Machine-learning estimates for real and hypothetical materials (not first-principles results).

Formula & Symmetry & System & Method & Result \\
\hline
La6Sc3In10Au5 & Cmcm & (110) surface & ML-r2SCAN & mean in-plane tensile surface stress 0.91 N/m \\
BiBa8As2P2IO3 & #2 & - & ML-r2SCAN & E_bind of the hole polaron 75 meV \\